lithium lanthanum vanadium oxide LiLa₂VO₆ (C2)
functional: ML-r2SCAN
static dielectric constant κ: 14.8

amorphous Al51Si32Ca17 oxide
functional: ML-r2SCAN+rVV10
remark: a learned potential made the glass
mass density: 2.77 g cm⁻³

amorphous SiO2/HfO2 with an oxide layer of 75% Na and 25% Ba
functional: ML-r2SCAN
remark: a learned potential made the glass; this method failed a lab check; the HfO2 is largely crystalline
Vth change: -1.575 V

β-Al0.75In0.5Ga0.75O3/β-Al1.5In0.5O3 on β-Al0.5Ga1.5O3(001)
functional: an ML model of a dielectric-dependent hybrid with spin–orbit coupling
remark: this method failed a lab check
CBO (β-Al₁.₅In₀.₅O₃ relative to β-Al₀.₇₅In₀.₅Ga₀.₇₅O₃): 0.80 eV

titanium copper oxide Ti₃CuO (Cmcm)
functional: ML-r2SCAN
bulk resistivity at room temperature: 84 micro-ohm cm

Ti₆MoCr intermetallic (I4/mmm)
functional: ML-r2SCAN
bulk modulus: 118 GPa

TaN-terminated ε-Fe2N-structured Ta₂N(1̄21̄1) covered by CuPd(110)
functional: ML-r2SCAN+rVV10
remark: this method failed a lab check
interfacial work of separation: 3.91 J/m²

KSb₀.₇₅Nb₀.₂₅O₃–YLu₀.₇₅Ga₀.₂₅O₃ heterointerface, coherently strained to (001)-oriented BaHf₀.₂₅Ge₀.₇₅O₃
functional: an ML model of a dielectric-dependent hybrid with spin–orbit coupling
remark: this method failed a lab check
VBO (KNb₀.₂₅Sb₀.₇₅O₃ relative to YGa₀.₂₅Lu₀.₇₅O₃): -0.95 eV

Sc2PdB6 (Pbam)
functional: ML-r2SCAN
estimated band gap: 0.00 eV

Fm-3m Mg2Ge(111) on Fm-3m BaO(100)
functional: ML-r2SCAN+rVV10
remark: this method failed a lab check
interfacial work of separation: 0.96 J/m²

TiSn3Ge4O12 (R-3), (0001) surface
functional: ML-r2SCAN
specific surface energy: 0.03 J/m²

RuAsSe (P21), Dy substitutional on Ru
functional: ML-r2SCAN+rVV10 with HSE06 band edges
remark: further charges may be stable; 4f levels left out
charge-state transition level (0/+) referenced to the VBM: 0.45 eV

interface between crystalline Al₃WN₄ and a-ZrO₂
functional: ML-r2SCAN
remark: a learned potential made the glass; this method failed a lab check
effective metal work function: 3.74 eV

strontium titanium nitride SrTiN₂ (Pnma)
functional: ML-r2SCAN
remark: without LO-TO splitting
top zone-centre optical mode: 838 cm^-1

magnesium silicide MgSi (R3m)
functional: ML-HSE06
formation enthalpy: 0.03 eV atom⁻¹

β-In₀.₅Al₁.₅O₃–β-Ga₁.₂₅Al₀.₇₅O₃ heterointerface, coherently strained to (010)-oriented β-Al₀.₂₅Ga₁.₇₅O₃
functional: an ML model of a dielectric-dependent hybrid with spin–orbit coupling
remark: this method failed a lab check
VBO (β-Al₁.₅In₀.₅O₃ relative to β-Al₀.₇₅Ga₁.₂₅O₃): -0.26 eV